Machine-learning estimates, not calculations

* GaP in F-43m, interstitial bromine diffusion, zinc-blende, charge -1: ML-predicted r2SCAN activation energy for migration 1.04 eV
* bulk 2H-WSe2, 0 state of Pd in interstitial configuration: estimated r2SCAN migration energy 1.04 eV